Machine-learning estimates, not calculations

When a pair made of N at an interstitial site and Cu at an interstitial site in monoclinic hafnium oxide is calculated with ML-predicted HSE, the complex binding energy (Cu_i′ + N_i′′′ ⇌ (Cu_i–N_i)′′′′, > 0 is attractive) is 0.13 eV.
We ran ML-HSE on a pair made of a P atom occupying an O lattice site and a Ga atom occupying a Zr lattice site in zirconium silicate [#141] (remark: shallow levels aren't counted) and found that its transition level ε(2+/0) measured from the VBM is 2.8 eV.
When a pair made of a Ga atom occupying a Zn lattice site and a C atom occupying an O lattice site in zincite (zinc oxide) is calculated with ML-predicted HSE (remark: shallow levels aren't counted), the transition level ε(+/0) measured from the VBM is 1.21 eV.
When a pair made of a F atom occupying an O lattice site and a C atom occupying an O lattice site in hexagonal lanthanum oxide is calculated with ML-predicted HSE, the complex binding energy (C_O^{×} + F_O^{•} ⇌ (C_O–F_O)^{•}, > 0 is attractive) is 0.1 eV.
We ran ML-predicted HSE on a pair made of N at an interstitial site and a Fe atom occupying an Al lattice site in theta-alumina [#12] and found that its complex binding energy (Fe_Al′ + N_i′ ⇌ (Fe_Al–N_i)′′, > 0 is attractive) is -0.22 eV.
We ran ML-estimated r²SCAN on vacancy-assisted diffusion of substitutional O on Ti sites in hcp titanium and found that its migration barrier is 1.18 eV.
We ran ML-estimated r²SCAN on W diffusing interstitially in garnet YAG (doubly positive) and found that its migration barrier is 1.33 eV.
We ran ML-predicted HSE on a pair made of Be at an interstitial site and a La atom occupying a Ga lattice site in wurtzite gallium nitride and found that its complex binding energy (La_Ga^{×} + Be_i^{••} + e⁻ ⇌ (La_Ga–Be_i)^{•}, > 0 is attractive) is 0.43 eV.
We ran estimated HSE on a pair made of vanadium at an interstitial site and F at an interstitial site in diamond cubic silicon (remark: shallow levels aren't counted) and found that its transition level ε(2+/+) measured from the VBM is 0.05 eV.
We ran ML-HSE on C on B's site next to Re on B's site in BN [F-43m] and found that its complex binding energy (C_B^{•} + Re_B′ ⇌ (C_B–Re_B)^{×}, > 0 is attractive) is 1.5 eV.
When a pair made of a Cl atom occupying a C lattice site and a C-on-Si antisite in 3C-silicon carbide [#216] is calculated with estimated HSE, the complex binding energy (C_Si^{×} + Cl_C^{•} ⇌ (C_Si–Cl_C)^{•}, > 0 is attractive) is 2.39 eV.
When a pair made of substitutional N and substitutional Au in germanium-I is calculated with ML-predicted HSE, the complex binding energy (Au_Ge′ + N_Ge^{•} ⇌ (Au_Ge–N_Ge)^{×}, > 0 is attractive) is 1.33 eV.
When a pair made of vanadium at an interstitial site and substitutional N in carbon [#227] is calculated with ML-predicted HSE, the complex binding energy (E_F = E_v + E_g/2, > 0 is attractive) is 2.26 eV.
We ran ML-HSE on a pair made of a Sc atom occupying an In lattice site and a P atom occupying an In lattice site in IGZO [#10] (chemically ordered alloy) and found that its complex binding energy (P_In^{••} + Sc_In^{×} ⇌ (P_In–Sc_In)^{••}, > 0 is attractive) is 0.21 eV.
When vacancy-assisted diffusion of substitutional Y on Zn sites in zinc-blende ZnSe (singly negative) is calculated with surrogate r²SCAN, the migration barrier is 1.58 eV.
When Mn diffusing interstitially in tetragonal zirconia (singly positive) is calculated with ML-predicted HSE, the migration barrier is 1.92 eV.
We ran estimated HSE on a pair made of a Ti atom occupying a W lattice site and a Sn atom occupying a W lattice site in tungstenite (tungsten disulfide) [#194] and found that its complex binding energy (Sn_W′′ + Ti_W′ ⇌ (Sn_W–Ti_W)′′′, > 0 is attractive) is -0.82 eV.
When vacancy-assisted diffusion of substitutional C on Te sites in zinc-blende ZnTe (doubly negative) is calculated with ML-predicted HSE, the migration barrier is 2.15 eV.
When Mn diffusing interstitially in ordered zinc-blende In0.5Ga0.5As (net charge 0) is calculated with estimated HSE, the migration barrier is 0.34 eV.
When a pair made of an Y atom occupying an In lattice site and an As atom occupying an In lattice site in ZB indium phosphide is calculated with surrogate HSE (remark: shallow levels aren't counted), the transition level ε(+/0) measured from the VBM is 0.84 eV.
We ran ML-predicted HSE on Sn on Ge's site next to interstitial Cu in rutile GeO2 [P42/mnm] and found that its complex binding energy (Sn_Ge^{×} + Cu_i^{•} ⇌ (Sn_Ge–Cu_i)^{•}, > 0 is attractive) is 0.07 eV.
When a pair made of a Zn atom occupying a Si lattice site and a Be atom occupying a Si lattice site in alpha-quartz silica is calculated with surrogate HSE, the complex binding energy (neutral pair from neutral constituents, > 0 is attractive) is 2.08 eV.
We ran estimated HSE on C on Se's site next to Zr on W's site in 2H-WSe2 [P63/mmc] and found that its complex binding energy (C_Se′ + Zr_W′ ⇌ (C_Se–Zr_W)′′, > 0 is attractive) is 0.15 eV.
We ran surrogate HSE on Ag on Mg's site next to Ga on Mg's site in MgO [Fm-3m] and found that its complex binding energy (Ag_Mg′ + Ga_Mg′ ⇌ (Ag_Mg–Ga_Mg)′′, > 0 is attractive) is -0.21 eV.